At the ML-DFT (r2SCAN) level, CsAs3Te8 in P-1 shows a modulus of rigidity of 5.6 GPa.
According to ML-DFT (r2SCAN), YCr6C7 in Pmn21 has a formation energy from the elements of -0.01 eV atom⁻¹.
At the ML-r2SCAN with HSE06 band edges level, Al_Sn in ordered BeSn0.5Si0.5As2 in I-4 (under the most favorable growth conditions for the defect) (remark: further charges may be stable) shows a defect formation energy at mid-gap of -0.20 eV.
According to ML-rev-vdW-DF2, the Dy2InSe(0001) surface in P63/mmc has a γ_surf of 1.21 J/m2.
At the ML-DFT (r2SCAN) level, Y2Ir4CuP3 in P-4m2 shows an intrinsic resistivity at 300 K of 52 μΩ cm.
According to ML-hybrid DFT (HSE06), Rb2AgLuF6 in P21/c has a static dielectric constant of 8.8.
According to ML-r2SCANh, Sr2CeMo4O13 in Pca21 has a static dielectric constant of 28.8.
At the ML-DFT (r2SCAN) level, a-SiLaOx (Si:La = 54:46) (remark: a learned potential made the glass) shows a predicted electronic band gap taking tail states into account of 4.56 eV.
At the ML-DFT (r2SCAN) level, Sr3AuZn3 in C2/m shows a compression modulus of 33.3 GPa.
At the ML-DFT (PBEsol) level, CsMgV3O9 in P-6c2 shows a formation energy from the elements of -2.48 eV atom⁻¹.
According to an ML model of the study of a defect (r2SCAN, against HSE06's band edges, with one trapped carrier's self-interaction removed), interstitial H in GaAl3O6 in R3 (remark: further charges may be stable) has a mid-gap defect formation energy in the most favourable chemical-potential limit of 1.63 eV.
According to ML-DFT (r2SCAN), a dilute La solute in Co (cobalt) in I4/mmm has an enthalpy of solution from the pure element of 3.57 eV.
At the ML-r2SCAN+rVV10 level, the (100) surface of SnTe3 in P4/nmm shows a work function Φ of 4.74 eV.
According to ML-r2SCAN+rVV10 with HSE06 band edges, a PdHg(110)/ThCu2P2(0001) stack (remark: this method failed a lab check) has a φBn of -0.02 eV.
At the ML-DFT (r2SCAN) level, a-SiGaYOx (Si:Ga:Y = 63:25:12) (remark: a learned potential made the glass) shows a predicted electronic band gap taking tail states into account of 4.32 eV.
At the ML-DFT (r2SCAN) level, KNa2Ag3P2 in R-3m shows a hole effective mass of 0.44 m_e.
At the ML-DD-RSH-CAM level, Ta_Si in SiC (silicon carbide) in P63mc (remark: further charges may be stable) shows a (+/0) defect level above the top of the valence band of 2.51 eV.
At the ML-r2SCAN+rVV10 with HSE06 band edges level, Tl(0001)/monolayer BiOI (remark: this method failed a lab check) shows a φBn of -0.57 eV.
At the ML-DFT (r2SCAN) level, RbLa2NbO6 in Iba2 shows a formation energy from the elements of -3.23 eV atom⁻¹.
According to ML-r2SCAN+rVV10 with HSE06 band edges, Cu(111) on YF3(010) (β-YF3 structure) has a φBn of 3.97 eV.
At the ML-r2SCAN+rVV10 level, P4/mmm Ba2Nb5O9(001) on I-4 BAsO4(100) (remark: this method failed a lab check) shows an ideal work of separation of 1.52 J/m2.
At the ML-hybrid DFT (HSE06) level, the (100) surface of Ba4PbTi3O12 in Im-3m (from the bulk band edges) shows an ionisation energy of 5.66 eV.
At the ML-DFT (r2SCAN) level, AgBiS2 (silver bismuth sulfide) in R-3m shows an electron effective mass of 0.244 m_e.
According to ML-DFT (r2SCAN), CdBiO3 in Fd-3m has a predicted Eg of 0.00 eV.
At the ML-DFT (PBEsol) level, Er2Co5Ni5B4 in Fmmm shows an intrinsic resistivity at 300 K of 31.1 μΩ cm.
At the ML-RPBE level, the DyTm2Ru2PdGe2(010) surface in Cmcm shows an adsorption energy of atomic nitrogen at the GGA-RPBE level of -0.49 eV.
At the ML-DFT (r2SCAN) level, Y2Ru2Ag in C2/c shows a formation energy from the elements of -0.23 eV atom⁻¹.
According to ML-r2SCAN+rVV10, an Ag(111) coating on Ti-terminated Ti2SC(0001) (211 MAX structure) (remark: this method failed a lab check) has an ideal work of separation of 3.25 J/m2.
According to ML-hybrid DFT (HSE06), VSiAgMoO8 in P-1 has a predicted Eg of 3.31 eV.
At the ML-DFT (r2SCAN) level, VNi2Ga on top of 3C-SiC(110) shows an interface energy of 1.85 J/m2.
According to ML-DFT (r2SCAN), the (010) surface of Sr2FeMoO6 in P21/c has a γ_surf of 1.00 J/m2.
At the ML-r2SCAN with HSE06 band edges level, Pt_Te in SrPtTeO6 in P312 (remark: further charges may be stable) shows a (+/0) defect level above the top of the valence band of 0.73 eV.